Rough figures, taken from calculations and perturbed at random.

The conduction band discontinuity ΔEc (positive if higher in PtTeSe) obtained with approximate r2SCAN+rVV10 with HSE06 band edges for a PtTeSe/ZrSe2 van der Waals heterostructure is about 0.38 eV.
The conduction band discontinuity ΔEc (positive if higher in WTe2) that approximate r2SCAN+rVV10 with HSE06 band edges assigns to a WTe2/PtS2 van der Waals heterostructure is 0.02 eV.
The approximate r2SCAN+rVV10 with HSE06 band edges data give the conduction band discontinuity ΔEc (positive if higher in WSi2N4) for a WSi2N4/MoSeS van der Waals heterostructure as about 1.24 eV.
For the conduction band discontinuity ΔEc (positive if higher in WSeS) of WSeS on Sb2Te3, approximate r2SCAN+rVV10 with HSE06 band edges yields about 0.5 eV.
Result for a GeH/PbI2 van der Waals heterostructure, approximate r2SCAN+rVV10 with HSE06 band edges level, conduction band discontinuity ΔEc (positive if higher in GeH): 0.7 eV.
The conduction band discontinuity ΔEc (positive if higher in HfS2) that approximate r2SCAN+rVV10 with HSE06 band edges assigns to HfS2 on PdSe2 is about -0.9 eV.
Entry for MoSeTe on WS2: approximate r2SCAN+rVV10 with HSE06 band edges conduction band discontinuity ΔEc (positive if higher in MoSeTe) = about 0.5 eV.
System: PdSe2 on WSe2; functional: approximate r2SCAN+rVV10 with HSE06 band edges; conduction band discontinuity ΔEc (positive if higher in PdSe2): about -0.45 eV.
Entry for a ZrNBr/MoSe2 van der Waals heterostructure: approximate r2SCAN+rVV10 with HSE06 band edges conduction band discontinuity ΔEc (positive if higher in ZrNBr) = about 0.09 eV.
Checked the approximate r2SCAN+rVV10 with HSE06 band edges conduction band discontinuity ΔEc (positive if higher in Mo0.25W0.75Te2) for a MoxW1−xTe2 (x = 0.25)/PtSTe van der Waals heterostructure and got about -0.11 eV.
Within the approximate r2SCAN+rVV10 with HSE06 band edges approximation, the conduction band discontinuity ΔEc (positive if higher in WS2) for a WS2/ZrS2 van der Waals heterostructure takes the value about 1.1 eV.
[approximate r2SCAN+rVV10 with HSE06 band edges] The conduction band discontinuity ΔEc (positive if higher in LaOBr) for a LaOBr/PtSTe van der Waals heterostructure is about 1.8 eV.
Applied to a WSTe/PdS2 van der Waals heterostructure, approximate r2SCAN+rVV10 with HSE06 band edges gives the conduction band discontinuity ΔEc (positive if higher in WSTe) as 1.3 eV.
With approximate r2SCAN+rVV10 with HSE06 band edges, the conduction band discontinuity ΔEc (positive if higher in HgI2) for a HgI2/In2Se3-tet van der Waals heterostructure is 0.48 eV.
We consider a LaOBr/LaOI van der Waals heterostructure, for which the approximate r2SCAN+rVV10 with HSE06 band edges conduction band discontinuity ΔEc (positive if higher in LaOBr) is 0.02 eV.
Turning to a PtTeSe/ZrSSe van der Waals heterostructure, the approximate r2SCAN+rVV10 with HSE06 band edges conduction band discontinuity ΔEc (positive if higher in PtTeSe) amounts to about 0.62 eV.
